{"formula": "trigonal Ba1 Br6 Cs2 Mn1", "sg": "P-3m1, #164", "xc": "ML-r2SCAN+U+rVV10", "effective mass of conduction electrons within the a–b plane [m_e]": 3.1}
{"formula": "Ce2YScH4S4", "sg": "P3m1", "xc": "ML-r2SCAN", "effective mass of conduction electrons within the a–b plane [m_e]": 1.17}
{"formula": "tetragonal silver zinc phosphate", "sg": "I-4, #82", "xc": "ML-r2SCAN", "effective mass of conduction electrons within the a–b plane [m_e]": 0.45}
{"formula": "rhombohedral caesium chlorate", "sg": "R3m, #160", "xc": "ML-r2SCAN", "effective mass of conduction electrons within the a–b plane [m_e]": 1.52}
{"formula": "rhombohedral Ba3 In1 O6 Tm1", "sg": "R-3c, #167", "xc": "ML-r2SCAN", "effective mass of conduction electrons within the a–b plane [m_e]": 0.55}
{"formula": "InWHfO6", "sg": "P42nm", "xc": "ML-r2SCAN", "effective mass of conduction electrons within the a–b plane [m_e]": 3.4}
{"formula": "trigonal Ag10 H30 Ir2 Pd3 S30", "sg": "P-3, #147", "xc": "ML-r2SCAN+rVV10", "effective mass of conduction electrons within the a–b plane [m_e]": 2.16}
{"formula": "tetragonal Ag1 Ba1 P1 S4", "sg": "I-4, #82", "xc": "ML-r2SCAN+rVV10", "effective mass of conduction electrons within the a–b plane [m_e]": 2.10}